Neither calculated nor measured, every value below is a machine-learned model's estimate of what the named method would find. Some random noise has been added.

In this work, the work of separation for Ni(111) on TiO2(101) (rutile structure) with 8.0 O atoms per square nanometre between them (remark: not checked against measurements) at the surrogate r2SCAN level is 0.41 J/m2.
Applied to amorphous Sc0.9Hf0.1O1.55 on Si(001) with substitutional Bi on the Si site at the interface (remark: an idealized interface; a learned potential made the glass), surrogate r2SCAN gives the segregation energy (dopant energy at the best interface site minus that inside the semiconductor) as -0.58 eV.
System: one N atom in an interstitial position immediately neighbouring an extra Hf atom between lattice sites in Si; functional: surrogate HSE06; defect binding energy (pair and separate parts all uncharged, positive means bound): 2.5 eV.
The surrogate HSE06 prediction for the neutral complex binding energy of one Si atom in place of a host O atom adjacent to a single O interstitial in litharge-type SnO is 1.35 eV.
Here the neutral complex binding energy for the 1NN complex of an interstitial Pt atom with substitutional Fe in silicon is given by surrogate HSE06 as 1.67 eV.
Within surrogate r2SCAN, the relaxed film-substrate work of separation for the RuAl(110)/orthorhombic perovskite-type SrHfO3(001) stack with 12.8 atoms/nm² of Ti between the layers (remark: not checked against measurements) comes to 2.01 J/m2.
The surrogate HSE06 association energy (energy released on pairing, with all species neutral) for substitutional As on the Si site and a single S atom replacing Si on neighbouring sites in silicon is 1.1 eV.
For a single vanadium interstitial as a nearest neighbour of the Nb interstitial in CeO2, the pair binding energy (energy of the isolated neutral defects minus that of the neutral pair) at the surrogate HSE06 level of theory is about 0.6 eV.
Question: For silicon with Ge occupying one Si site sitting right next to the Pd_i defect, what is the binding energy (cost of moving the two defects far apart, all species neutral) in surrogate HSE06? Answer: 0.02 eV.
Going by surrogate r2SCAN, the solute segregation energy (energy with the dopant at its preferred interface site less that with it in the semiconductor) for Be at a site normally held by Si at the buried interface of Li (bcc)-covered Si(001) (remark: an idealized interface) should be about -2.71 eV.
The short answer is that the surrogate HSE06 pair binding energy for a pair of adjacent defects in α-Al2O3 comprising Ta substituting for Al and Nb at an interstitial site (remark: all defects neutral) is about 2.3 eV.
The binding energy (separated minus paired, all defects neutral) obtained with surrogate HSE06 for the 1NN complex of the Si-on-N substitution with Bi occupying one Ga site in GaN (P63mc) is 3.54 eV.
The surrogate r2SCAN result for the interface segregation energy of substitutional Ge at an interface site in the Li/Si(111) stack (remark: an idealized interface) is -0.3 eV.
Entry for V3Pd on Si(111) with a single Cl interstitial at the interface (remark: an idealized interface): surrogate r2SCAN segregation energy (minimum dopant energy over interface sites minus its energy within the semiconductor) = -3.86 eV.
System: one Ag atom in an interstitial position located at the Si(110)/ErSi boundary (remark: an idealized interface); functional: surrogate r2SCAN; segregation energy per dopant atom: -1.1 eV.
